A fitted model's guesses for possibly hypothetical materials (not calculations).

ML-r2SCAN+rVV10 gives ScAsS3 in P2_1/m, no. 11 a static permittivity of 16.9.
ML-r2SCAN predicts that Ti7Co3 in P6_3mc, no. 186 has a bulk modulus of 137 GPa.
ML-r2SCAN gives RbMg(GeO3)F in P-62m, no. 189 a mean electron mass of 0.46 m_e.
ML-r2SCAN predicts that a stack with a mixed oxide of beryllium (50%) and gallium (50%) between amorphous SiO2 and amorphous HfO2 (remark: a learned potential made the glass; this method failed a lab check; the HfO2 is largely crystalline) has a threshold shift of 0.127 V.